# Machine-learning estimates for materials that may not exist

formula & space group & case & functional & remark & result \\
\hline
Sr$_2$BiAmO$_6$ & P2$_1$/c & - & ML-r2SCAN & - & hole density-of-states effective mass 1.89 m0 \\
MnFeCoW & R-3m & - & ML-r2SCAN & - & Im ε$_{inter}$ at ħω = 0.75 eV 50.7 \\
Sc$_4$SnBiTe$_2$ & P2/m & - & ML-r²SCAN+rVV10 & - & Im ε$_{inter}$ at ħω = 0.5 eV 3.67 \\
Ho2SiO4S & #2 & antisite Si on the Ho sublattice, at the defect's most favorable μ limit & ML-r²SCAN with HSE06 band edges & further charges may be stable & defect formation energy of the +2 charge state for E$_F$ at the valence band edge 0.94 eV \\
gold(001) deposited on Al-ended 211 MAX-type Ta$_2$AlC(0001) & - & - & ML-r²SCAN+rVV10 & this method failed a lab check & equilibrium contact angle 0 deg \\
Li$_2$Al$_2$W$_3$TeO$_{16}$ & P2 & neutral O monovacancy (V$_{\mathrm{O}}$) & ML-r2SCAN & - & net magnetic moment of the vacancy supercell relative to the pristine supercell -0.001 μB \\
Y$_2$CuBiBRu$_4$Au & R3m & - & ML-r2SCAN & - & minimum plasma energy ħω_p 2.24 eV \\
Ce3N4 & P-4c2 & - & ML-DD-r²SCANH with spin-orbit coupling & - & smallest vertical gap relative to the band gap E$_g$, both from DD-r2SCANH 0.034 eV \\